Estimates, from a fitted model

For each compound: ML-estimated mean atomic volume [Å³]; ML-estimated bulk modulus [gigapascals]; ML-estimated Debye temperature [kelvins]
BaGd2 = 42.0 19.5 130
TlTe2N3O13 = 14.39 24.3 230
CsPrZn$_{0.3}$Hg$_{0.7}$Se$_{3}$ = 31.7 28.1 160
Na$_{2}$Ir$_{4}$H$_{6}$S$_{2}$O$_{7}$F$_{6}$ = 11.40 49.6 270
Cs3CaFeN4O14 = 15.96 30.9 250
ScAs$_{2}$OCl$_{12}$ [P2$_{1}$/c] = 27.7 8.9 160
Cs$_{3}$MnTe$_{5}$ = 43.2 13.0 110
Ba$_{4}$CdSi$_{10}$H$_{4}$N$_{18}$ = 12.23 118 520
Sr2Y2Si4H2CO16 = 12.28 87 490
Y$_{1.81}$Zn$_{0.19}$Ru$_{2}$O$_{7}$ [Fd-3m] = 11.80 194 500
CoFe$_{4}$H$_{6}$Se$_{5}$ = 13.47 40.4 270
Rb$_{3}$CoNBr$_{4}$O$_{3}$ = 27.1 15.6 140
AlGaS$_{3}$ = 21.5 43.7 330
Sr$_{5}$Yb$_{3}$H = 42.0 17.1 140
RbIn$_{5}$O$_{8}$ = 13.90 139 370
HfC6Pd5 = 12.39 161 320
Ba15Mg4 = 53.9 11.1 130
K$_{2}$Bi$_{3}$CuO$_{6}$ [C2/c] = 18.05 39.3 220
KCsO = 26.1 24.6 160
K2NaAsO4 [No. 11] = 16.03 38.1 330
Sr4La2SbRuO12 = 14.50 125 390
PdS$_{2}$O$_{5}$ = 14.71 19.2 240
Sr$_{3}$Zn$_{3}$B$_{2}$O$_{10}$ = 12.82 90 380
Cu$_{2}$As$_{9}$S$_{9}$I$_{2}$N$_{3}$ = 23.0 22.4 200
Rh$_{3}$Se$_{3}$Pt = 17.21 137 280
Cs$_{0.2}$Rb$_{0.8}$PO$_{2}$F$_{2}$ = 17.36 19.3 240
KNd$_{2}$CuSe$_{4}$ = 26.8 46.4 220
KMn$_{2}$Ru$_{2}$C$_{4}$Br$_{2}$O$_{24}$ = 16.91 22.1 260
Ca$_{2}$MgTeO$_{6}$ = 11.65 142 580
Ba$_{6}$Ca$_{2}$O$_{18}$Ru$_{3}$V = 14.61 106 390
Gd$_{3}$TaS$_{3}$Se$_{4}$ = 22.9 66 240
Cu$_{4}$H$_{6}$Se$_{4}$O$_{15}$ = 11.33 37.5 330